| formula | space group | functional | interband contribution to ε2 at 1.5 eV |
|---|---|---|---|
| Al2Sr2Ba | P4/mbm | ML-r²SCAN | 17.1 |
| AlWGe | P4/nmm | ML-r²SCAN | 9.8 |
| Al3CuLuY2Ge2 | Amm2 | ML-r²SCAN | 27.8 |
| Pb5Ni4Cu2Y3 | Immm | ML-r²SCAN | 20.9 |
| Ga8ScMg3Ca | P2/c | ML-r²SCAN | 39.1 |
| AlGa4Zn7 | P-3m1 | ML-r²SCAN | 30.0 |
| Ir3CoK2O12 | R-3m | ML-r²SCAN | 8.6 |
| CaMgAu | P4/nmm | ML-r²SCAN | 18.5 |